At the ML-r²SCAN level, tin-germanium-phosphorus-tellurium glass (18 at.% Sn, 12 at.% Ge, 57 at.% P and 13 at.% Te) (remark: a learned potential made the glass) shows an ε(0) of 26.7.
At the ML-r²SCAN level, Zn32.1Si8.3Sr5.5O54.1 glass (remark: a learned potential made the glass) shows an ε(0) of 10.9.
According to ML-r²SCAN, La28.7Ba14.1O57.2 glass (remark: a learned potential made the glass) has an ε(0) of 21.9.
At the ML-r²SCAN level, Al37.5Hf3.7O48.8N10 glass (remark: a learned potential made the glass) shows an ε(0) of 9.9.
At the ML-r²SCAN level, In17.4Sn13.8Ge5.1O63.8 glass (remark: a learned potential made the glass) shows an ε(0) of 14.7.
According to ML-r²SCAN, amorphous Zn52Sb48 oxide (remark: a learned potential made the glass) has an ε(0) of 14.9.
According to ML-r²SCAN, Si32.3Ba8.1O33.4N26.2 glass (remark: a learned potential made the glass) has an ε(0) of 8.6.
According to ML-r²SCAN, Hf17.3Zr7.8Ta4.6Si2.9O67.4 glass (remark: a learned potential made the glass) has an ε(0) of 18.3.
According to ML-r²SCAN, Te21.4Hf16.8O32.1N29.6 glass (remark: a learned potential made the glass) has an ε(0) of 22.1.
According to ML-r²SCAN, Si22La11.2Al5.4O46.7N14.7 glass (remark: a learned potential made the glass) has an ε(0) of 12.0.
At the ML-r²SCAN level, amorphous B55Si24Al21 oxide (remark: a learned potential made the glass) shows an ε(0) of 4.10.
At the ML-r²SCAN level, Ta18.2Te12.1O69.7 glass (remark: a learned potential made the glass) shows an ε(0) of 20.6.
At the ML-r²SCAN level, amorphous Al93Hf7 oxynitride with 39% N (remark: a learned potential made the glass) shows an ε(0) of 10.2.
At the ML-r²SCAN level, indium-germanium-selenium glass (12 at.% In, 19 at.% Ge and 69 at.% Se) (remark: a learned potential made the glass) shows an ε(0) of 11.0.
At the ML-r²SCAN level, amorphous Nb53Hf47 oxide (remark: a learned potential made the glass) shows an ε(0) of 20.3.
According to ML-r²SCAN, germanium-arsenic-selenium-sulfur glass (15 at.% Ge, 52 at.% As, 15 at.% Se and 18 at.% S) (remark: a learned potential made the glass) has an ε(0) of 12.2.
According to ML-r²SCAN, Ti26.1Si8.6B8.1O8.6N48.6 glass (remark: a learned potential made the glass) has an ε(0) of 21.7.
At the ML-r²SCAN level, boron-carbon-nitrogen glass (45 at.% B, 44 at.% C and 11 at.% N, 2.160 g/cc) (remark: a learned potential made the glass) shows an ε(0) of 11.1.
According to ML-r²SCAN, Al27.2Y5.8Hf5.8O61.2 glass (remark: a learned potential made the glass) has an ε(0) of 11.7.
At the ML-r²SCAN level, In21.5Ga7Bi6.3Sn4.3O60.9 glass (remark: a learned potential made the glass) shows an ε(0) of 17.2.
At the ML-r²SCAN level, amorphous As76B24 oxynitride with 62% N (remark: a learned potential made the glass) shows an ε(0) of 10.9.
According to ML-r²SCAN, Ta18.5Zr7.3Te4.5O69.7 glass (remark: a learned potential made the glass) has an ε(0) of 19.5.
At the ML-r²SCAN level, amorphous Cu53Ta29Al14Si4 oxide (remark: a learned potential made the glass) shows an ε(0) of 14.0.
According to ML-r²SCAN, Hf20.5Ti5.9B4.2Y4.2O65.3 glass (remark: a learned potential made the glass) has an ε(0) of 18.7.